TaB₂(101̄1) on top of LuNbO₄(110); ML-r2SCAN+rVV10 with HSE06 band edges (remark: this method failed a lab check); Schottky barrier Φ_n 1.53 eV
Ta2VFe2O10 (P1); ML-r2SCAN+U; m_e* 11.1 m₀
lanthanum tritelluride (100) surface (P2₁/m); ML-r2SCAN+D4; vacuum work function 5.15 eV
OsNbY₂O₆ (P2₁/c); ML-r²SCAN; m_e* 3.1 m₀